These calculated values have been blurred a little, so none is exact

crystal, symmetry, case, functional, remark, transition level below conduction band (0/-1) [eV]
tungstenite (S2W), P6_3/mmc, H_i center, approximate HSE06, -, -0.45
c-Si, -, nearest-neighbor In_Si–Ge_Si pair, approximate HSE06, Ge_Si–In_Si(0) may not be converged, 0.51